Output of a DFT surrogate for materials that may not exist:

Within ML-r2SCAN+rVV10, the (01-12) surface of Mn3Ti3S8 (space group R-3m) is found to have a workfunction of 5.02 eV.

Within ML-r2SCAN with HSE06's shift, a-Si0.7Al0.3OxNy (N/(N+O) = 0.95) (remark: a learned potential made the glass; this method failed a lab check) is found to have an estimated Tauc-plot optical bandgap of 4.53 eV.